Surrogate-model predictions for possibly hypothetical materials (not calculations)

According to ML-r²SCAN+rVV10, a film of Au(001) on CeO₂(111) (fluorite structure) (remark: this method failed a lab check) has a separation work of 0.86 J m⁻².

At the ML-HSE06 with spin–orbit coupling level, Al₀.₆₂₅Ga₀.₃₇₅As₀.₅₆₂₅P₀.₄₃₇₅/Si₀.₇₅Ge₀.₂₅, strained to GaAs (110) (remark: this method failed a lab check) shows a valence band offset (first layer relative to the second layer) of -0.57 eV.

At the ML-r²SCAN+rVV10 level, amorphous Hf52La38Zr10 oxide (remark: a learned potential made the glass) shows a density (d) of 7.73 g/cm3.

According to ML-r²SCAN+rVV10, the cubic GaP(110)/cubic ZnTe(110) interface (remark: this method failed a lab check) has an ideal work of separation (W_sep) of 0.59 J m⁻².